Calculated results with some random noise added

approximate HSE06 predicts that a pair made of a C dopant on an O site and a Cu interstitial (C(O)–Cu(i)) in m-HfO2 (remark: C_O–Cu_i(+7) may not be converged; C_O–Cu_i(+5) may not be converged; a level of C_O–Cu_i may be missing) has a transition level above valence band (+7/+5) of 1.16 eV.